monoclinic V2ScNaO7 (P2_1/c, No. 14) by ML-HSE06 -> predicted band gap 4.7 eV
monoclinic Na5AtI4 (C2/m, No. 12) by ML-HSE06 -> predicted band gap 4.1 eV
triclinic Cu3SiTe6 (P1, No. 1) by ML-HSE06 -> predicted band gap 0.0 eV
orthorhombic VAsO4F (Pmmn, No. 59) by ML-HSE06 -> predicted band gap 3.4 eV